## non-crystalline SiO2-Bi2O3-GeO2 (molar ratio 62.5:13.6:23.9)
ML-r2SCAN+rVV10 results
remark: a learned potential made the glass
dens.: 4.2 g/cm³

## non-crystalline SnO2-Al2O3-ZnO-Ga2O3 (molar ratio 87.4:3.7:7.4:1.6)
ML-r2SCAN+rVV10 results
remark: a learned potential made the glass
dens.: 6.3 g/cm³

## amorphous Co74B15Ta5W6
ML-DFT (r2SCAN) results
remark: a learned potential made the glass
dens.: 10.2 g/cm³

## non-crystalline HfO2-BaO-TiO2 (molar ratio 52:41:7)
ML-r2SCAN+rVV10 results
remark: a learned potential made the glass
dens.: 7.0 g/cm³

## non-crystalline Si0.96Zr0.04O0.43N1.05
ML-r2SCAN+rVV10 results
remark: a learned potential made the glass
dens.: 3.0 g/cm³

## non-crystalline TiO2-BaO (molar ratio 73:27)
ML-r2SCAN+rVV10 results
remark: a learned potential made the glass
dens.: 4.4 g/cm³

## amorphous Zr47Sc13Se40
ML-r2SCAN+rVV10 results
remark: a learned potential made the glass
dens.: 5.8 g/cm³

## non-crystalline P0.46Sr0.3B0.24O1.68N0.09
ML-r2SCAN+rVV10 results
remark: a learned potential made the glass
dens.: 3.2 g/cm³

## non-crystalline SiO2-ZrO2-Al2O3-La2O3 (molar ratio 71.7:19.6:5.4:3.3)
ML-r2SCAN+rVV10 results
remark: a learned potential made the glass
dens.: 3.1 g/cm³

## non-crystalline HfO2-ZrO2-Y2O3-TiO2 (molar ratio 41.1:41.1:8.1:9.7)
ML-r2SCAN+rVV10 results
remark: a learned potential made the glass
dens.: 6.9 g/cm³

## non-crystalline SiO2-Na2O-B2O3 (molar ratio 68.4:19.7:11.8)
ML-r2SCAN+rVV10 results
remark: a learned potential made the glass
dens.: 2.3 g/cm³

## non-crystalline Te79Se12Mo9
ML-r2SCAN+rVV10 results
remark: a learned potential made the glass
dens.: 5.6 g/cm³